CdF<sub>6</sub>Pt (P-31c) by ML-r2SCAN + SOC => r2SCAN E<sub>g</sub> w/ SOC 2.6 eV
CsBaYCl6 (P-31c) by ML-r2SCAN + SOC => r2SCAN E<sub>g</sub> w/ SOC 5.8 eV
BaP<sub>2</sub>Zn<sub>2</sub> (I4/mmm) by ML-r2SCAN + SOC => r2SCAN E<sub>g</sub> w/ SOC 0.2 eV
K<sub>2</sub>Li<sub>14</sub>O<sub>14</sub>Pb<sub>3</sub> (Immm) by ML-r2SCAN + SOC => r2SCAN E<sub>g</sub> w/ SOC 2.5 eV